Predictions of a model fitted to DFT for materials that may not exist (not calculations)

When Ba₃₉Mg₆Zr₂FeNi (P4mm, #99) is calculated with ML-r²SCAN, the reflectance at the dip minimum is 48 %. We ran ML-r²SCAN+rVV10 on NiH₂₀Pd₁₀C₁₆SO (P2₁/c, #14) and found that its stiffness coefficient c33 is 76 GPa. We ran ML-r²SCAN on Mn₅PdAu₄ (P4/mmm, #123) and found that its density of states at the Fermi energy is 0.34 per eV per atom. We ran ML-r²SCAN on a neutral Mg vacancy defect (Vac_{Mg}) in Ag₄MgGe₂S₇ (Cc, #9) (Mg-rich) and found that its formation energy without structural relaxation is 5 eV. When Ca₃Al₂In₄Co₃ (I4mm, #107) is calculated with ML-r²SCAN, the stiffness coefficient c66 is 35 GPa. When I4/mmm In(001) on Fm-3m Ni(111) is calculated with ML-r²SCAN+rVV10, the shortest interatomic distance across the interface is 2.5 Å. When ThPd₅Au₂ (Cm, #8) is calculated with ML-r²SCAN, the Fermi-level density of states is 0.30 per eV per atom. When C₁₄H₁₂FeN₄O₄ (P2₁/c, #14) is calculated with ML-r²SCAN+rVV10, the Θ_CW is -7 K.